# Surrogate-model predictions for possibly hypothetical materials (not first-principles results)

ML-r2SCAN+rVV10 run on Ag₂VTe₂S (Cmc2₁) finished: electron mass (along c) = 2.66 m_e
ML-r²SCAN run on Sr₄MgLa₃ (Pmm2) finished: states at the Fermi level = 0.85 per eV per atom